At the ML-r²SCAN shifted to the HSE06 gap level, LiSrZnAlO4 in I-4 shows a real part of the refractive index at 589 nm with the electric field perpendicular to c of 1.78. At the ML-r²SCAN shifted to the HSE06 gap level, gallium borate in R32 shows a real part of the refractive index at 589 nm with the electric field perpendicular to c of 1.81. According to ML-r²SCAN shifted to the HSE06 gap, Ba₂TaNbSb₂O₁₂ in P4₁ has a real part of the refractive index at 589 nm with the electric field perpendicular to c of 1.99. At the ML-r²SCAN+rVV10 shifted to the HSE06 gap level, Cs₄YbSbCl₁₂ in I4₁/amd shows a real part of the refractive index at 589 nm with the electric field perpendicular to c of 1.80.